Within ML-DFT (r2SCAN), Sc2HfO5 [Cmcm] is found to have an electronic permittivity by r2SCAN of 3.86.
Within ML-HSE06, on the structure from r²SCAN+U, trigonal Fe4 Mg1 Mo3 O16 [P-3] is found to have an electronic permittivity of 4.15.
Within ML-r²SCAN+U and HSE06, Ba4CaZr3Mn8O20 [C2/c] is found to have an electronic permittivity of 4.46.
Within ML-DFT (r2SCAN), monoclinic Ag6 Na2 S10 Si3 Te3 [Cc] is found to have an electronic permittivity by r2SCAN of 7.25.
tetragonal sodium molybdate (Na2MoO4) [I-42m] was studied in ML-hybrid DFT (HSE06), where its electronic permittivity equals 2.46.
Within ML-hybrid DFT (HSE06), monoclinic calcium hexafluorotitanate (CaTiF6) [Pc] is found to have an electronic permittivity of 2.06.
Within ML-r²SCAN and HSE06, GdBO3 [C2/c] is found to have an electronic permittivity of 3.41.
Within ML-DFT (r2SCAN), SrCaTa3NbSi8O28 [P1] is found to have an electronic permittivity by r2SCAN of 3.07.
tetragonal Br4 Cl2 Fr2 Se1 [I4/mmm] was studied in ML-HSEsol, where its electronic permittivity equals 4.13.
Within ML-DFT (r2SCAN), Ag2CdGeSeS3 [Cm] is found to have an electronic permittivity by r2SCAN of 7.04.
Within ML-DFT (r2SCAN), Au3TaSe3S [R3m] is found to have an electronic permittivity by r2SCAN of 7.01.
tetragonal ordered Hg0.2Zn0.8S [I-4] was studied in ML-HSEsol, where its electronic permittivity equals 5.58.